Estimated by a model fitted to DFT

orthorhombic SrHfO3 (101) on B3 BeTe (100)
functional: ML-estimated r2SCAN+rVV10
work of separation: 1.91 J/m²

orthorhombic Cr3C2 (001) on bct In (101)
functional: ML-estimated r2SCAN+rVV10
work of separation: 2.61 J/m²

NaCl-type TbN (100) on zinc-blende BN (100)
functional: ML-estimated r2SCAN+rVV10
work of separation: 4.44 J/m²

tetragonal CoSn2 (101) on cubic TiC (100)
functional: ML-estimated r2SCAN+rVV10
work of separation: 1.57 J/m²

Pm-3m PdCu3(100) on P63/mmc Zn(0001)
functional: ML-estimated r2SCAN+rVV10
work of separation: 2.76 J/m²

MgAl2O4 (001) (spinel structure) covered by Ca (111)
functional: ML-estimated r2SCAN+rVV10
remark: this method failed a lab check: a work of adhesion's change between two substrates
work of separation: 0.59 J/m²

α-Tl (10-11) on body-centered cubic W (110)
functional: ML-estimated r2SCAN+rVV10
work of separation: 2.29 J/m²

face-centered cubic Al (111) on orthorhombic HfSi (001)
functional: ML-estimated r2SCAN+rVV10
work of separation: 2.15 J/m²

hexagonal Be (0001) on scheelite-type SrZnF4 (001)
functional: ML-estimated r2SCAN+rVV10
remark: this method failed a lab check: work of separation
work of separation: 0.72 J/m²

face-centered cubic Rh (110) on hexagonal WS2 (0001)
functional: ML-estimated r2SCAN+rVV10
remark: this method failed a lab check: work of separation
work of separation: 1.67 J/m²

cubic Cu3Au (110) on monoclinic PbTi3O7 (100)
functional: ML-estimated r2SCAN+rVV10
remark: this method failed a lab check: work of separation
work of separation: 1 J/m²

P-6m2 LiPd(10-10) on I-42m V3S(110)
functional: ML-estimated r2SCAN+rVV10
work of separation: 2.72 J/m²

hexagonal LaGa2 (0001) on CuAu-type NbIr (100)
functional: ML-estimated r2SCAN+rVV10
work of separation: 3.77 J/m²

Pnma Nb2C(201) on P6/mmm HfB2(10-11)
functional: ML-estimated r2SCAN+rVV10
work of separation: 3.98 J/m²

B2 ThTe (111) on rhombohedral FeBO3 (0001)
functional: ML-estimated r2SCAN+rVV10
remark: this method failed a lab check: work of separation
work of separation: 3.06 J/m²

cubic YIr2 (111) on orthorhombic BaPd (010)
functional: ML-estimated r2SCAN+rVV10
work of separation: 2.14 J/m²

body-centered cubic Na (100) on C49 ZrSi2 (010)
functional: ML-estimated r2SCAN+rVV10
work of separation: 1.31 J/m²

tetragonal MnPd (110) on tetragonal Ag2BaGeS4 (110)
functional: ML-estimated r2SCAN+rVV10
remark: this method failed a lab check: work of separation
work of separation: 1.5 J/m²

anti-ThCr2Si2-type La2BiO2 (103) on hexagonal SrP (10-10)
functional: ML-estimated r2SCAN+rVV10
remark: this method failed a lab check: work of separation
work of separation: 1.06 J/m²

hexagonal CdS (10-10) on monoclinic YTaO4 (010)
functional: ML-estimated r2SCAN+rVV10
work of separation: 0.6 J/m²

cubic ZrO2 (111) on scheelite ZrGeO4 (112)
functional: ML-estimated r2SCAN+rVV10
work of separation: 2.72 J/m²

P-62m Pt2Ge(10-10) on P2/c InTaO4(11-1)
functional: ML-estimated r2SCAN+rVV10
remark: this method failed a lab check: work of separation
work of separation: 1.4 J/m²

rhombohedral NaInSe2 (10-14) on cubic PtP2 (100)
functional: ML-estimated r2SCAN+rVV10
work of separation: 0.96 J/m²

cubic ScAs (100) on orthorhombic PtGe2 (110)
functional: ML-estimated r2SCAN+rVV10
work of separation: 1 J/m²

3C-Ag (111) on tetragonal TaAs (103)
functional: ML-estimated r2SCAN+rVV10
work of separation: 1.58 J/m²

Fd-3m MgCu2(100) on Pm-3n Mo3Ge(100)
functional: ML-estimated r2SCAN+rVV10
work of separation: 3.66 J/m²

P4/mmm NbIr(110) on P-6m2 TaN(10-10)
functional: ML-estimated r2SCAN+rVV10
work of separation: 3.5 J/m²

cubic ZnS (110) on rhombohedral GeTe (11-20)
functional: ML-estimated r2SCAN+rVV10
work of separation: 0.28 J/m²

cubic BaMoO3 (100) on rhombohedral LiPb (10-11)
functional: ML-estimated r2SCAN+rVV10
work of separation: 1.72 J/m²

hexagonal Dy (10-10) on tetragonal FePt (101)
functional: ML-estimated r2SCAN+rVV10
work of separation: 3.34 J/m²

tetragonal Mo5Si3 (100) on body-centered cubic Nb (100)
functional: ML-estimated r2SCAN+rVV10
work of separation: 4.63 J/m²

hexagonal Ti (10-10) on cubic PbF2 (111)
functional: ML-estimated r2SCAN+rVV10
remark: this method failed a lab check: work of separation
work of separation: 2.56 J/m²